# A fitted model's guesses for materials that may not exist (not simulated directly)

ML-r²SCAN+rVV10 and PBEsol+U run on monoclinic Co(OCN)2 (space group C2/m, monoclinic) finished: strongest IR peak position = 2348 cm⁻¹
ML-r²SCAN+rVV10 and r²SCAN run on hexagonal La3GaCrS7 (space group P63, hexagonal) finished: strongest IR peak position = 194 cm⁻¹
ML-r2SCAN run on cubic TaRuAs (space group F-43m, cubic) finished: strongest IR peak position = 237 cm⁻¹
ML-r²SCAN and HSE06 run on monoclinic Cu2SbO3(AsO4) (space group Cm, monoclinic) finished: strongest IR peak position = 716 cm⁻¹
ML-r²SCAN+rVV10 and r²SCAN run on monoclinic Ge2SeS2 (space group Cc, monoclinic) finished: strongest IR peak position = 324 cm⁻¹
ML-r²SCAN+rVV10 and r²SCAN run on rocksalt KH finished: strongest IR peak position = 389 cm⁻¹
ML-r2SCAN run on orthorhombic CrO3 (space group Pmmn, orthorhombic) finished: strongest IR peak position = 662 cm⁻¹
ML-r²SCAN+U and HSE06 run on monoclinic LuMnTeO6 (space group C2/c, monoclinic) finished: strongest IR peak position = 513 cm⁻¹
ML-r2SCAN run on monoclinic Cs2SrP2O7 (space group C2/c, monoclinic) finished: strongest IR peak position = 1058 cm⁻¹
ML-r2SCAN run on orthorhombic ordered Mg0.75Hg0.25Te (space group Pmn21, orthorhombic) finished: strongest IR peak position = 246 cm⁻¹
ML-r2SCAN run on monoclinic PrLu3O6 (space group C2/c, monoclinic) finished: strongest IR peak position = 295 cm⁻¹
ML-r²SCAN+U and HSE06 run on monoclinic Cu3O4 (space group P21/c, monoclinic) finished: strongest IR peak position = 627 cm⁻¹